{"compound": "Ba3Nb6O26Si4", "space_group": "P-62m, No. 189", "method": "ML-r²SCAN", "CBM effective mass [mₑ]": 1.13}
{"compound": "Li2Mn5Si5O16", "space_group": "P1", "method": "ML-r2SCAN+U", "CBM effective mass [mₑ]": 0.53}